Machine-learning estimates (not first-principles results):

Calculations on a MoS2 monolayer channel with a GeO2 dielectric with ML-r2SCAN with hybrid band edges (remark: a learned potential made the glass; this method failed a lab check) yield an electron tunneling barrier of 0.81 eV.
Calculations on ScGa3 on Ga2AsP (001) with ML-r²SCAN yield a specific interface energy γ_i of 0.39 J/m².